Estimates from a network trained on simulations for materials that may not exist

Calculations on a Ga substitutional on Ge in Cs2GeS3 (space group C2/m) with an ML model of the study of a defect (r2SCAN+rVV10, against HSE06's band edges) (remark: further charges may be stable) yield a defect formation energy E_f (EF at midgap, most favorable chemical potentials) of 0.40 eV.
With ML-r2SCAN+rVV10 with HSE06 band edges, we obtain for Sn on Ta's site in BaTa2Se6 (space group P-31m) (in the growth that favours it most) (remark: further charges may be stable) a defect formation energy with EF halfway between the VBM and CBM of 0.60 eV.